# Surrogate-model predictions for materials that may not exist

ML-r²SCAN+U and HSE06 predicts that K2CoSiO4 (Cmc2_1) has a ΣI_IR of 3858 km/mol.
ML-r²SCAN gives SrTiOF4 (Pbcm) a vibrational Helmholtz free energy at 298 K of 18 meV per atom.
ML-r²SCAN+rVV10 gives amorphous Ta2O5-Sc2O3-GeO2-SiO2 (molar ratio 32.5:26.2:25.4:15.9) (remark: a learned potential made the glass) a cation coordination number (mean) of 5.41.
ML-r²SCAN predicts that the (010) surface of BONH2 (P212121) has an estimated Eg(surface) of 5.45 eV.
ML-r²SCAN gives Sr4Rh2Ag (I4/mmm) a density of states at the Fermi energy of 0.507 per eV per atom.
ML-r²SCAN predicts that Cu3S2Se (Imm2) has a transverse wave speed cT of 1.81 km s⁻¹.
ML-r²SCAN + spin-orbit coupling gives Cs3Au3Sb2 (P-43m) a spin-orbit-induced spin splitting in the conduction band of 0.0 meV.
ML-r²SCAN+rVV10 predicts that La8As3TeSe4 (R-3m) has a small-sphere absorption in water over the 400–700 nm range of 8.61 μm²/μm³.